# ML estimates for real and hypothetical materials (not first-principles results)

[ML-HSE06] BiTaCl8 (space group C2/c, no. 15): ε_inf = 3.67
[ML-HSE06, on the structure from r2SCAN+D4] Zn3As2S6 (space group I-43m): high-frequency dielectric constant (HSE06) = 5.37
[ML-HSE06] MnMo2O6 (space group Pbcn, no. 60): ε_inf = 6.31
[ML-HSE06] MoV4O12 (space group P-1, no. 2): ε_inf = 5.41
[ML-HSE06] LiWP2Se6 (space group C2, no. 5): ε_inf = 7.56
[ML-r²SCAN] Ba2SrBr6 (space group P-3m1, no. 164): electronic contribution to the dielectric constant from r2SCAN = 3.32
[ML-r²SCAN] zinc metatitanate (space group R-3, no. 148): electronic contribution to the dielectric constant from r2SCAN = 5.28
[ML-r²SCAN] lithium trisilicate (space group Pbcm, no. 57): ε_inf = 2.36